These calculated values have been blurred a little, so none is exact

formula  space group  system  functional  remark  result
zinc-blende ZnS  F4̄3m  Alᵢ migration, q = +1  approximate HSE06  -  migration barrier for 3D percolation 0.77 eV
wurtzite beryllium oxide  P6₃mc  Ptᵢ migration, q = 0  approximate r²SCAN  -  barrier to migration along the (0 0 1) plane 1.5 eV
zinc-blende boron nitride  F4̄3m  diffusion of the Ti_B-V_B complex, q = -2  approximate HSE06  -  migration barrier for 3D percolation 4.97 eV
orthorhombic yttrium fluoride  Pnma  Asᵢ migration, q = -1  approximate HSE06  -  migration barrier for 3D percolation 0.83 eV
bulk 2H-tungsten diselenide  P6₃/mmc  Siᵢ migration, q = +2  approximate r²SCAN  -  barrier to migration along the (0 0 1) plane 1.22 eV
garnet YAG  Ia3̄d  Brᵢ migration, q = +1  approximate r²SCAN  -  migration barrier for 3D percolation 0.57 eV
bulk 2H-molybdenum disulfide  P6₃/mmc  Znᵢ migration, q = 0  approximate r²SCAN  -  barrier to migration along the (0 0 1) plane 1.14 eV
C54 titanium disilicide  Fddd  Fᵢ migration  approximate r²SCAN  -  migration energy (Em) parallel to [3 0 1̄] 0.46 eV
3C-silicon carbide  F4̄3m  Znᵢ migration, q = +2  approximate HSE06  -  migration barrier for 3D percolation 1.68 eV
zircon-type ZrSiO₄  I4₁/amd  diffusion of the S_O-V_O complex, q = 0  approximate r²SCAN  At the highest saddle the closed shell isn't the lowest electronic state  migration barrier for 3D percolation 3.67 eV
zinc-blende gallium phosphide  F4̄3m  Kᵢ migration, q = +1  approximate r²SCAN  -  migration barrier for 3D percolation 1.39 eV
GeO2  P42/mnm  Sb migration by the interstitial mechanism, rutile, charge +3  approximate r²SCAN  -  migration barrier for 3D percolation 2.64 eV
zinc-blende boron arsenide  F4̄3m  Nᵢ migration, q = +1  approximate r²SCAN  -  migration barrier for 3D percolation 1.49 eV
ZnTe  F-43m  Co migration by the interstitial mechanism, zinc-blende, charge +1, unpaired electrons: 2  approximate HSE06  The search reached its limit of time before it had tried every likely hop, so a lower path is likelier than usual  migration barrier for 3D percolation 0.42 eV
α-quartz silica  P3₂21  Heᵢ migration, q = 0  approximate HSE06  -  migration energy (Em) parallel to [0 0 1] 0.57 eV
bcc tantalum  Im3̄m  diffusion of the Ge_Ta-V_Ta complex  approximate r²SCAN  -  migration barrier for 3D percolation 0.48 eV
polar orthorhombic hafnium oxide  Pca2₁  Mgᵢ migration, q = +2  approximate HSE06  -  migration energy (Em) parallel to [0 0 1] 2.39 eV
hexagonal lanthanum oxide  P3̄m1  Wᵢ migration, q = +2  approximate r²SCAN  -  barrier to migration along the (0 0 1) plane 1.96 eV
monoclinic zirconia  P2₁/c  Niᵢ migration, q = 0  approximate r²SCAN  -  barrier to migration along the (1 0 0) plane 1.6 eV
diamond-cubic silicon  Fd3̄m  diffusion of the Ga_Si-V_Si complex, q = 0, unpaired electrons: 1  approximate r²SCAN  -  migration barrier for 3D percolation 1.1 eV
corundum alumina  R3̄c  Ruᵢ migration, q = +1, unpaired electrons: 1  approximate r²SCAN  -  barrier to migration along the (0 0 1) plane 2.89 eV
rhombohedral lithium tantalate  R3c  Naᵢ migration, q = +1  approximate HSE06  -  migration barrier for 3D percolation 1.96 eV
CdTe  F-43m  Be migration by the vacancy mechanism, zinc-blende, on Cd's site, paired with a vacancy of Cd, charge -2  approximate HSE06  The lowest form's or the saddle's largest moves, in the smaller cell and then in HSE06, add up to over 0.8 Å, so HSE06's value is less sure  migration barrier for 3D percolation 1.79 eV
C  Fd-3m  Ag migration by the interstitial mechanism, diamond-cubic, charge 0, unpaired electrons: 3  approximate r²SCAN  If the spin changes on the way, to 1 unpaired electrons, the barrier in r2SCAN could be as low as 4.51 eV; If the spin changes on the way, to 1 unpaired electrons, the barrier in HSE06 could be as low as 4.36 eV  migration barrier for 3D percolation 6.01 eV